Estimates, from a fitted model

For each compound: ML-estimated band gap [eV]; ML-estimated melting point [K]; ML-estimated shear modulus [GPa]
BaGaCuS$_{3}$ (barium gallium copper sulfide), 2.60, 1318, 28.6
Cs$_{2}$BaV$_{2}$S$_{6}$ (cesium barium vanadium sulfide), 1.23, 1192, 9.8
CaNdAgTe$_{3}$ (calcium neodymium silver telluride), 1.41, 1411, 20.4
CsBaLiAs2O7 (P21/c), 4.92, 1189, 21.1
AlP$_{0.991}$C$_{0.009}$, 2.41, 2386, 49.7
Cr$_{2}$Cu$_{5}$Ge$_{2}$O$_{25}$P$_{6}$, 2.25, 1233, 41.9
Tb3Ti2S8I, 1.03, 1584, 29.2
KCr$_{5}$Te$_{8}$ (potassium chromium telluride), 0.24, 1231, 21.3